Estimated by a model fitted to DFT

ML-predicted HSE gives the carbon-niobium pair (C_O–Nb_Si) in α-quartz SiO₂ in P3₂21 a pair binding energy for neutral pair from neutral constituents (isolated defects minus complex) of 2.28 eV.
ML-estimated HSE gives the fluorine-nitrogen pair (F_N–Nᵢ) in GaN a pair binding energy for (F_N-Nᵢ)⁻¹ from F_N⁰ + Nᵢ⁻¹ (isolated defects minus complex) of 2.24 eV.
ML-predicted HSE predicts that the gallium-scandium pair (Ga_O–Sc_Hf) in ordered Hf₀.₅Zr₀.₅O₂ in Pc (chemically ordered alloy) has a pair binding energy for Fermi level at the host's own trapped hole's level (isolated defects minus complex) of 1.04 eV.
surrogate HSE gives the scandium-vacancy pair (Sc_Zn–Vac_O) in ZnO a pair binding energy for (Sc_Zn-Vac_O)⁺¹ from Sc_Zn⁺¹ + Vac_O⁰ (isolated defects minus complex) of -0.37 eV.